compound, space group, case, theory, remark, result
Zn₂Lu₃SbS₈, R3̄m, -, ML-hybrid DFT (HSE06), -, formation energy -1.5 eV/atom
β-Al1.5In0.5O3/β-In0.25Ga1.75O3 on β-Ga2O3(001), -, -, an ML model of a dielectric-dependent hybrid+SOC, this method failed a lab check, valence-band edge of the first layer above that of the second layer -0.3 eV
sodium iodide NaI, Pm3̄m, -, ML-r2SCAN+rVV10, -, effective mass of electrons 0.26 m0
amorphous Hf₁₆.₇Al₁₃.₂Ta₄.₉O₆₅.₃, -, -, ML-DFT (r2SCAN), a learned potential made the glass, dielectric constant κ (static) 15
Tl₂Bi₂(SiO₃)₃F₂, Cm, "Pb-on-Bi substitution, at the defect's most favorable μ limit", ML-r2SCAN with HSE06 band edges, further charges may be stable, midgap formation energy 0.1 eV
Ca₃GeO, Imma, "interstitial Ca (Caᵢ) diffusion, ion charge: 2, path: the easiest", ML-HSE06 on a learned potential's paths, -, migration energy 0.2 eV
Fm-3m Ir(110) on Fm-3m LaSb(100), -, -, ML-r2SCAN+rVV10, this method failed a lab check, ideal work of separation 3.2 J m⁻²
tungsten molybdenum sulfide W₇MoS₁₆, P6̄m2, "S vacancy, at the defect's most favorable μ limit", ML-r2SCAN+rVV10 with HSE06 band edges, further charges may be stable, midgap formation energy 1.8 eV
samarium titanium sulfide Sm₂TiS₅, Amm2, -, ML-DFT (r2SCAN), -, static k value 26
Ca3Al2, P42/mnm, -, ML-DFT (r2SCAN), -, plasma frequency ωp 2.2 eV
Bi₂Po₃, R3̄m, -, ML-r2SCAN+rVV10, -, K0 32 GPa
CsLiVH₃PbS₆, P2₁/m, "(101)-oriented surface, from the bulk band edges", ML-hybrid DFT (HSE06), -, VBM depth below vacuum 5.6 eV
2L-Au₂As₃O₁₀, -, -, ML-r2SCAN+rVV10, this method failed a lab check, W_sep 0.42 J m⁻²
Ba₂CuTeO₆, Fm3̄m, -, ML-DFT (r2SCAN), -, hole effective mass 1.3 m0
calcium scandium sulfide Ca₂Sc₂S₅, Ima2, -, "ML-HSE06 with spin-orbit coupling where it matters, over all directions", -, effective mass of electrons 0.8 m0
Ta-Ti-V-Mo compound TaTi₁₅V₁₅Mo, Cmmm, -, ML-DFT (PBEsol), -, ρ(300 K) 133 μΩ cm
HfTi5N5, C2/m, -, ML-DFT (r2SCAN), -, K0 247 GPa
CH₂N₅Rb, Pnma, -, ML-r2SCAN+rVV10, -, predicted band gap 4.6 eV
perovskite CaHfS₃, -, Ce-on-Ca substitution, ML-r2SCAN with HSE06 band edges, further charges may be stable, (0/1+) thermodynamic transition level above the valence band edge 2.3 eV
V-Ga-Fe-Sn compound V₉Ga₄Fe₃Sn₂, R3, -, ML-DFT (r2SCAN), -, formation energy -0.1 eV/atom
K-Pd-Pt compound K₆PdPt, P1̄, -, ML-DFT (r2SCAN), -, predicted band gap 0.0 eV
Ca-Fe-Ni-Sn compound Ca₃Fe₄Ni₈Sn₃, P1, (100)-oriented surface, ML-DFT (r2SCAN), -, workfunction 3.5 eV
PtSn on CdTe(110), -, -, ML-r2SCAN with HSE06 band edges, this method failed a lab check, electron injection barrier 0.3 eV
ruthenium cadmium hydride RuCd₂H₆, R3̄, -, ML-DFT (r2SCAN), without LO-TO splitting, highest-frequency Γ mode without LO–TO splitting 2162 cm^-1
Fe5Cu6, C2/m, -, ML-DFT (r2SCAN), -, plasma frequency ωp 5.6 eV
trirutile ZnSb₂O₆, -, interstitial Li atom, ML-hybrid DFT (HSE06), further charges may be stable, (0/1+) thermodynamic transition level above the valence band edge 2.8 eV
TlLiBe2Se4, I-42m, "neutral Tl vacancy, Tl-rich", ML-DFT (r2SCAN), -, E_f 3.1 eV
Td-MoTe₂ contact to MoSi₂N₄ monolayer, -, -, ML-r2SCAN+rVV10, -, unrelaxed work of separation W_sep 0.3 J m⁻²
lutetium gallium oxide LuGaO₃, R3̄, -, ML-DFT (r2SCAN), -, electronic contribution to the dielectric constant from r2SCAN 4.0
Cu-Ag compound Cu₁₇Ag₂₃, P1, -, ML-DFT (PBEsol), -, K0 133 GPa
"Si₁₋ₓSnₓ (x = 0.09375)–In₀.₆₂₅Al₀.₁₈₇₅Ga₀.₁₈₇₅As₀.₅Sb₀.₅ heterointerface, coherently strained to (001)-oriented Ge", -, -, ML-HSE06+SOC, this method failed a lab check, valence-band edge of the first layer above that of the second layer -0.6 eV
HfCu2As2, P-3m1, (01-11) surface, ML-r2SCAN+rVV10, -, workfunction 4.3 eV